# Approximate values from a learned model for known or invented materials

[ML-DFT-r2SCAN] Nb3Sn2 [I4/mmm], (001) surface: H adsorption energy (r2SCAN) = -0.1 eV
[ML-RPBE] Fe2OsAl [Imma], (110) surface: CH3 adsorption energy (RPBE) = 0.6 eV
[ML-DFT-r2SCAN] Ti2VIr3 [Pmmm], (012) surface: OH adsorption energy (r2SCAN) = -1.9 eV
[an ML model of the study of adsorption in HSE06+D4 (starting from r²SCAN's structures)] In3Ga4Fe4Pt20Ni11(001) surface [C2/m]: H adsorption energy (HSE06+D4) = -0.4 eV
[an ML model of the study of adsorption in HSE06+D4 (starting from r²SCAN+rVV10's structures)] Ca3Pd6Ga2 [Im-3m], (321) surface: S adsorption energy (HSE06+D4) = -2.5 eV
[ML-DFT-r2SCAN] Y2FeIr2 [Immm], (011) surface: O adsorption energy (r2SCAN) = -2.3 eV
[ML-DFT-r2SCAN] In5Si2(100) surface [P4/mmm]: CO adsorption energy (r2SCAN) = -0.2 eV
[ML-DFT-r2SCAN] Pd5ThAs(0001) surface [R-3]: O adsorption energy (r2SCAN) = 0.0 eV
[ML-DFT-r2SCAN] IrSn12In6Sr5(10-12) surface [P63/mmc]: S adsorption energy (r2SCAN) = -1.6 eV
[ML-RPBE] Ga5Co4Cr(112) surface [P4/mmm]: RPBE-calculated nitrogen adsorption energy ΔE_N* = -0.4 eV
[ML-RPBE] TiRu2O6(311) surface [C2/c]: RPBE-calculated hydrogen adsorption energy ΔE_H* = -1.0 eV
[ML-RPBE] Pd6LaLiB(001) surface [P4/mmm]: COOH adsorption energy (RPBE) = -1.0 eV
[ML-RPBE] Cu2Sc3Ge4(201) surface [C2/m]: RPBE-calculated nitrogen adsorption energy ΔE_N* = -0.3 eV
[ML-RPBE] SnNiY2Se6(310) surface [Pbcn]: RPBE-calculated hydrogen adsorption energy ΔE_H* = -0.2 eV
[an ML model of the study of adsorption in HSE06+D4 (starting from r²SCAN+rVV10's structures)] ScH3Po4O12(110) surface [Im-3]: S adsorption energy (HSE06+D4) = 0.4 eV
[ML-RPBE] W2OsRh3 [P2/c], (010) surface: RPBE-calculated nitrogen adsorption energy ΔE_N* = -1.0 eV
[ML-DFT-r2SCAN] BaPtO3 [C2/c], (001) surface: S adsorption energy (r2SCAN) = -0.2 eV
[ML-RPBE] MnO(10-10) surface [P-6m2]: RPBE-calculated carbon adsorption energy ΔE_C* = 3.7 eV
[ML-RPBE] RhTi(111) surface [Fm-3m]: RPBE-calculated hydrogen adsorption energy ΔE_H* = -0.5 eV
[ML-DFT-r2SCAN] Ti5NbC4 [C2/m], (010) surface: F adsorption energy (r2SCAN) = -2.8 eV
[ML-DFT-r2SCAN] Ga2Cd2Te5(100) surface [P21]: CO adsorption energy (r2SCAN) = -0.3 eV
[an ML model of the study of adsorption in HSE06+D4 (starting from r²SCAN+rVV10's structures)] La2CaSe4(100) surface [P2/m]: S adsorption energy (HSE06+D4) = -0.1 eV
[ML-DFT-r2SCAN] CaNiC2 [Cmcm], (131) surface: S adsorption energy (r2SCAN) = -2.2 eV
[ML-DFT-r2SCAN] La4IrTe3 [Pmm2], (110) surface: H adsorption energy (r2SCAN) = -0.9 eV
[ML-DFT-r2SCAN] Au21Ag12Pt2Pd(0001) surface [P-3m1]: COOH adsorption energy (r2SCAN) = -0.2 eV
[ML-RPBE] InMoAs(210) surface [Pnma]: RPBE-calculated hydrogen adsorption energy ΔE_H* = -0.4 eV
[ML-RPBE] TiSbTe4(112) surface [P4/mcc]: RPBE-calculated hydrogen adsorption energy ΔE_H* = 0.3 eV
[ML-RPBE] AlLiGe(001) surface [P4/nmm]: RPBE-calculated hydrogen adsorption energy ΔE_H* = 0.7 eV
[ML-RPBE] HIn2 [Imma], (011) surface: RPBE-calculated hydrogen adsorption energy ΔE_H* = 0.4 eV
[an ML model of the study of adsorption in HSE06 (starting from r²SCAN's structures)] Be3Co(110) surface [Fm-3m]: ΔE_ads(CO) at the HSE06 level = -2.0 eV
[an ML model of the study of adsorption in HSE06 (starting from r²SCAN's structures)] Sn2MoO5 [C2/m], (110) surface: ΔE_ads(CO) at the HSE06 level = -0.1 eV
[an ML model of the study of adsorption in HSE06 (starting from r²SCAN's structures)] Mn2Ir6B8Cl3(001) surface [P-1]: energy of hydrogen adsorption with the Heyd–Scuseria–Ernzerhof (HSE06) functional = -0.4 eV